Estimated by a model fitted to DFT

Within ML-predicted HSE06, Mg occupying one Hf site directly beside the O_i defect in HfO2 (Pca21) is found to have a complex binding energy for total charge +1 of 1.76 eV.
Ba substituting for C in the first coordination shell of Co at a site normally held by Si in 4H-SiC was studied in surrogate HSE06, where its binding energy (positive if they attract) (Fermi level at the valence band's top) equals 1.29 eV.